Estimates, from a fitted model

ML-estimated high-frequency dielectric constant
Hg3Br0.4Cl1.6O2 4.50
As2GeMg 9.7
P0.95Br5N0.05 (No. 57) 4.66
MoCl6 4.67
Ca2B5SbO11 3.05
ClNPb (No. 166) 5.6
CuCd3LaAsP12 11.2
Ia-3 Er0.8Sc1.2O3 3.82
Pnma CrF6 2.67
MoCeO4 4.68
Bi2CrCoO6 6.2
MnEu2Sb2 11.7
Fe2Te4W 18.5
Fe2GeS4 9.2
EuTe0.9S0.1 6.7
ZnP4 11.7
Fe12Cd2Mg2O22 5.1
BrCl3 3.91
Rb0.03Tl1.93S 10.4
LiCs2Br3 2.78
Ho2Se3 6.8
Mo0.8W0.2O2 7.2
Bi0.3Lu0.7VO4 4.54
Dy2Na3O4 (No. 70) 3.24